ML-r2SCAN+U predicts that LiMnTi₂O₆ [P-1, triclinic] has a G of 64 GPa.

ML-r2SCAN+U gives BiMgPO₅ [P2₁/c, monoclinic] a G of 50 GPa.